Task: estimate the ML-r2SCAN+rVV10 result for monoclinic MnPtS4 in #12.
Answer: bulk elastic modulus 43.7 GPa